Estimates, from a fitted model

# ML-estimated fundamental band gap [eV]; ML-estimated fusion temperature [K]; ML-estimated compression modulus [GPa]; ML-estimated volume per atom [Å^3]
CuIn0.7Ga0.3Se2 = 1.1, 1200, 59, 23.5
Cu2Zn0.6Cd0.4SnS4 = 1.4, 1200, 69, 20.5
cobalt tribromide (CoBr3) = 1.8, 500, 14.9, 26.4
Ca3Fe2I2O5 = 1.9, 1600, 63, 17.31
Nd2Ru2S7 = 0.9, 1600, 99, 19.02
I6Rb2Se (space group P4/mnc) = 1.3, 690, 13.5, 41.0
K3Ga3Ge5.25Sn1.75Se20 = 2.1, 920, 23.9, 27.9
HgIn2PbS5 = 1.8, 1100, 49.9, 23.2